## Cu3SiSeO3 [Cm]
ML-DFT (r2SCAN) results
ρλ: 44.2 ×10⁻¹⁶ Ω m²

## orthorhombic C₄Ni₁₃Ta₄ [No. 65]
ML-DFT (r2SCAN) results
ρλ: 20.7 ×10⁻¹⁶ Ω m²

## cubic CuLi₂Pd [No. 225]
ML-DFT (r2SCAN) results
ρλ: 10.6 ×10⁻¹⁶ Ω m²

## orthorhombic As₁₂Au₉Cu₃₂Zn₃ [No. 44]
ML-DFT (r2SCAN) results
ρλ: 22.1 ×10⁻¹⁶ Ω m²

## Hf8Ge4CN3 [Imm2]
ML-DFT (r2SCAN) results
ρλ: 16.5 ×10⁻¹⁶ Ω m²

## tetragonal RhTh₃Ti₂ [No. 123]
ML-DFT (r2SCAN) results
ρλ: 15.0 ×10⁻¹⁶ Ω m²

## orthorhombic AuB₂Ti₂ [No. 65]
ML-DFT (r2SCAN) results
ρλ: 12.5 ×10⁻¹⁶ Ω m²

## La2ScS3 [P-3m1]
ML-DFT (r2SCAN) results
ρλ: 12.9 ×10⁻¹⁶ Ω m²

## Cr6GaMn [Pm-3]
ML-DFT (r2SCAN) results
ρλ: 48.3 ×10⁻¹⁶ Ω m²

## triclinic Au₁₀In₈Sr₉ [No. 2]
ML-DFT (r2SCAN) results
ρλ: 28.3 ×10⁻¹⁶ Ω m²

## Zr4Co3Zn16 [P4/mmm]
ML-DFT (r2SCAN) results
ρλ: 27.7 ×10⁻¹⁶ Ω m²

## monoclinic InPSc₃ [No. 12]
ML-r2SCAN+rVV10 results
ρλ: 30.2 ×10⁻¹⁶ Ω m²

## Hf4CuN2 [Cmcm]
ML-DFT (r2SCAN) results
ρλ: 19.4 ×10⁻¹⁶ Ω m²

## YO [Pmmn]
ML-DFT (r2SCAN) results
ρλ: 55.6 ×10⁻¹⁶ Ω m²

## TiMn8 [I4/mmm]
ML-DFT (r2SCAN) results
ρλ: 17.3 ×10⁻¹⁶ Ω m²

## rhombohedral As₂CsNi₄ [No. 166]
ML-DFT (r2SCAN) results
ρλ: 16.6 ×10⁻¹⁶ Ω m²